Q: What does ML-r2SCAN give for non-crystalline Hf19Nb66Ni15 (remark: a learned potential made the glass; the modulus is about 15% above a fully relaxed glass's)?
A: The tensile modulus is 100 GPa.

Q: What does ML-r²SCAN+U give for Ti2NiMgNa4O8 (space group P4/mmm, no. 123)?
A: The electron effective mass m* is 1.06 m₀.

Task: estimate the ML-r2SCAN result for the Sc-Ga-Cu-Al compound ScGaCuAl (space group F-43m, no. 216).
Answer: rigidity modulus 47.7 GPa

Q: What does ML-r²SCAN with hybrid band edges give for amorphous Si0.8Hf0.2O1.71N0.19 on GaN (remark: a learned potential made the glass; this method failed a lab check)?
A: The conduction band discontinuity (barrier for electrons) is 3.43 eV.

Q: What does ML-DD-RSH-CAM give for the O vacancy in NiCrO4 (nickel chromium oxide) (space group I41/amd, no. 141) (remark: further charges may be stable)?
A: The (1+/0) charge transition level above the VBM is 3.25 eV.

Q: What does ML-r2SCAN give for Co2Ni5Al (space group P4/mmm)?
A: The B0 is 205 GPa.

Task: estimate the ML-HSE06 result for a Ge-for-As substitution in Ca5Ga2As6 (calcium gallium arsenide) (space group Pbam, no. 55) (remark: further charges may be stable).
Answer: (1+/0) charge transition level above the VBM 0.01 eV

Task: estimate the ML-r²SCAN+rVV10 with HSE06 band edges result for the cubic Mg3NF3(100)/tetragonal PdSe(001) heterojunction.
Answer: VBO (Mg3NF3 − PdSe) -1.45 eV

Task: estimate the ML-r2SCAN result for LaCu2SiRh5 (space group Pnma, no. 62).
Answer: estimated band gap 0.00 eV

Task: estimate the ML-r2SCAN result for a (010) slab of ZnTi9S16 (zinc titanium sulfide) (space group Pc, no. 7).
Answer: work function φ 5.06 eV

Q: What does ML-r²SCAN with hybrid band edges give for an a-Zn0.7Ti0.3O1.11N0.12/InP stack (remark: a learned potential made the glass; this method failed a lab check)?
A: The conduction band discontinuity (barrier for electrons) is 1.33 eV.

Task: estimate the ML-r2SCAN result for Na3InO3 (sodium indium oxide) (space group P3, no. 143).
Answer: rigidity modulus 25.9 GPa

Task: estimate the ML model of a dielectric-dependent hybrid with spin–orbit coupling result for the interface of β-(AlxGa1−x)2O3 (x = 0.25) with β-Al1.25In0.25Ga0.5O3, pseudomorphic on β-Al1.25In0.5Ga0.25O3(010) (remark: this method failed a lab check).
Answer: CBO (β-Al1.25In0.25Ga0.5O3 − β-Al0.5Ga1.5O3) 0.27 eV

Task: estimate the ML-r2SCAN result for SrO-HfO2-WO3 glass (40 mol% HfO2 and 20 mol% WO3, balance SrO) (remark: a learned potential made the glass).
Answer: static dielectric constant 13.7

Task: estimate the ML-HSE06 with spin–orbit coupling result for Al0.75Ga0.25P/Si0.71875Ge0.1875Sn0.09375 on Si0.75Ge0.25(001) (remark: this method failed a lab check).
Answer: CBO (Si0.71875Ge0.1875Sn0.09375 − Al0.75Ga0.25P) 0.01 eV

Task: estimate the ML-r²SCAN+rVV10 result for monolayer Bi2Se3 on Rh(110).
Answer: unrelaxed W_sep 3.55 J/m^2

Task: estimate the ML-r2SCAN result for the GaSb(001)/Au2Ga interface.
Answer: interfacial energy per unit area (γ_int) 0.37 J/m^2

Task: estimate the ML-r2SCAN result for the Ga2AsP(110)/YAs interface.
Answer: interfacial energy per unit area (γ_int) 0.77 J/m^2

Task: estimate the ML-r²SCAN+rVV10 result for Ta0.83Si0.07Ti0.08Ga0.02O2.405 glass (remark: a learned potential made the glass).
Answer: tensile modulus 90 GPa

Q: What does ML-r²SCAN with HSE06 band edges give for a C-for-N substitution in Ca5Ge2N6 (space group C2/c, no. 15) (remark: further charges may be stable)?
A: The (1+/0) charge transition level above the VBM is 0.30 eV.

Task: estimate the ML-r2SCAN result for WSi35C36 (space group P3m1, no. 156) (remark: without LO-TO splitting).
Answer: highest Γ-point phonon frequency 971 cm-1

Q: What does ML-r2SCAN give for Cu7O6 (copper oxide) (space group P2/m, no. 10)?
A: The average linear thermal expansivity at T = 300 K is 5.5 10⁻⁶/K.

Q: What does ML-r2SCAN give for NbSnBaCsO6 (space group F-43m, no. 216) (temperature: 300)?
A: The average LTC at 300 K excluding isotope scattering, from r2SCAN Boltzmann transport calculations is 8.5 W/m·K.

Task: estimate the ML-r²SCAN+rVV10 result for Co3Ir2Rh3S6O6 (space group Pm).
Answer: estimated band gap 0.00 eV

Q: What does ML-r2SCAN give for a (100) slab of Sr-Ni-Cu-Sn compound Sr2NiCuSn4 (space group Amm2, no. 38)?
A: The γ_surf is 0.77 J/m^2.

Q: What does ML-r²SCAN+rVV10 give for Ag8Cd7ZnK8Se16 (space group Cmme, no. 67)?
A: The electron effective mass m* is 0.242 m₀.

Task: estimate the ML-r2SCAN result for Hg2WO4 (mercury tungsten oxide) (space group C2/c, no. 15).
Answer: optical dielectric constant 5.80

Q: What does an ML model of a dielectric-dependent hybrid with spin–orbit coupling give for Na0.5Ag0.5TaO3/SrTiO3 on La0.5Bi0.5Ga0.75In0.25O3(001) (remark: this method failed a lab check)?
A: The CBO (SrTiO3 − Na0.5Ag0.5TaO3) is -0.24 eV.

Q: What does ML-HSE06 give for CdBaPH (space group R-3m, no. 166)?
A: The estimated band gap is 1.90 eV.

Task: estimate the ML-r²SCAN+rVV10 result for amorphous Nb78B22 oxide (remark: a learned potential made the glass).
Answer: formation energy -2.76 eV/atom

Task: estimate the ML-r2SCAN result for the (11-20) surface of Zr3O (space group R-3c).
Answer: γ_surf 1.92 J/m^2

Task: estimate the ML-r2SCAN result for KWO3 (potassium tungsten oxide) (space group P63/mmc, no. 194).
Answer: estimated band gap 0.00 eV